Machine-learning estimates, not calculations

[ML-estimated r²SCAN+rVV10] Pm-3m ZrIr3(111) on Pm-3m ScRh3(111): interfacial work of separation = 5.25 J/m2
[ML-estimated r²SCAN+rVV10] WC(10-11)/BaAgP(0001) interface (remark: this method failed a lab check: work of separation): interfacial work of separation = 0.83 J/m2
[ML-estimated r²SCAN+rVV10] Ir(110)/ZrGeTe4(010) interface (remark: this method failed a lab check: work of separation): interfacial work of separation = 2.34 J/m2
[ML-estimated r²SCAN+rVV10] BaMg2Bi2(0001)/Ag2BaSnS4(100) interface: interfacial work of separation = 0.51 J/m2
[ML-estimated r²SCAN+rVV10] I4/mmm ZrH2(112) on Im-3m Li(110): interfacial work of separation = 1.55 J/m2
[ML-estimated r²SCAN+rVV10] TaB2(10-12)/CsS(011) interface (remark: this method failed a lab check: work of separation): interfacial work of separation = 1.42 J/m2
[ML-estimated r²SCAN+rVV10] TiAlN2(001) [rock salt (100)]/ZrIr3(100) interface: interfacial work of separation = 3.9 J/m2
[ML-estimated r²SCAN+rVV10] Mo3Si(100)/TiC(100) interface: interfacial work of separation = 2.78 J/m2